Estimated by a model fitted to DFT

We ran ML-r2SCAN+rVV10 on Ac(111) [Fm-3m] on top of GaSe(0001) [P-6m2] (remark: this method failed a lab check: work of separation) and found that its work of separation per unit area is 0.73 J m⁻². When Ti3O(0001) [P-31c] on top of Au(110) [Fm-3m] is calculated with ML-r2SCAN+rVV10, the work of separation per unit area is 4.12 J m⁻². When Ni3Sn4(001) [C2/m] on top of VTc(100) [Pm-3m] is calculated with ML-r2SCAN+rVV10, the work of separation per unit area is 3.51 J m⁻². We ran ML-r2SCAN+rVV10 on Nb5N6(0001) [P6_3/mcm] on top of CoGa3(111) [P4_2/mnm] and found that its work of separation per unit area is 2.46 J m⁻². When LaMg3(110) [Fm-3m] on top of Sr(0001) [P6_3/mmc] is calculated with ML-r2SCAN+rVV10, the work of separation per unit area is 1.18 J m⁻². When PrH2(110) [Fm-3m] on top of Au(100) [Fm-3m] is calculated with ML-r2SCAN+rVV10, the work of separation per unit area is 2.18 J m⁻². When Nb3B4(101) [Immm] on top of CdTe(110) [F-43m] is calculated with ML-r2SCAN+rVV10 (remark: this method failed a lab check: work of separation), the work of separation per unit area is 1.64 J m⁻². We ran ML-r2SCAN+rVV10 on Ag(111) [Fm-3m] on top of LuIr2(110) [Fd-3m] and found that its work of separation per unit area is 2.68 J m⁻². We ran ML-r2SCAN+rVV10 on VB2(10-11) [P6/mmm] on top of LaCd(100) [Pm-3m] and found that its work of separation per unit area is 2.87 J m⁻². We ran ML-r2SCAN+rVV10 on Au(111) [Fm-3m] on top of LaRh2(110) [Fd-3m] and found that its work of separation per unit area is 3.01 J m⁻². We ran ML-r2SCAN+rVV10 on Ag(111) bonded to Y-terminated YB2(0001) (remark: this method has passed no lab check, and failed one on pairs that react) and found that its interface separation energy is 2.35 J m⁻². We ran ML-r2SCAN+rVV10 on P63/mmc NiSb(10-10) on I4/mmm Ba4As2O(001) (remark: this method failed a lab check: work of separation) and found that its work of separation per unit area is 1.18 J m⁻². When Cmcm CaTi2O4(001) on I4/mmm TiH2(101) is calculated with ML-r2SCAN+rVV10, the work of separation per unit area is 1.6 J m⁻². We ran ML-r2SCAN+rVV10 on MnPt(110) [P4/mmm] on top of Mo2C(101) [Pbcn] and found that its work of separation per unit area is 3.67 J m⁻². We ran ML-r2SCAN+rVV10 on ZrSi(111) [Cmcm] on top of PbTiO3(210) [P4mm] (remark: this method failed a lab check: work of separation) and found that its work of separation per unit area is 1.64 J m⁻². When Li2Se(110) [Fm-3m] on top of TiCoSb(110) [F-43m] is calculated with ML-r2SCAN+rVV10, the work of separation per unit area is 1.45 J m⁻².